Surrogate-model predictions

Within ML-HSE06 hybrid DFT, a complex of an arsenic atom occupying a gallium lattice site and a manganese atom occupying a gallium lattice site in α-gallium nitride is found to have an E_bind (energy cost of separating the pair) for (As_Ga–Mn_Ga)′ formed from As_Ga^× + Mn_Ga′ of 0.29 eV.
A complex of a barium atom occupying a zinc lattice site and a tantalum atom occupying a zinc lattice site in B4 zinc oxide was studied in estimated HSE06 hybrid DFT, where its E_bind (energy cost of separating the pair) for EF = Ev + Eg/2 equals 0.11 eV.
Within ML-predicted HSE06 hybrid DFT, a complex of a carbon atom occupying a nitrogen lattice site and a lutetium atom occupying a silicon lattice site in sinoite (disilicon dinitride oxide) is found to have an E_bind (energy cost of separating the pair) for (C_N–Lu_Si)^•• formed from C_N^• + Lu_Si^• of 1.21 eV.
Within ML-estimated HSE06 hybrid DFT, Ge on Al's site next to interstitial F in alpha-Al2O3 in R-3c is found to have an E_bind (energy cost of separating the pair) for (Ge_Al–F_i)^× formed from Ge_Al^• + F_i′ of 0.58 eV.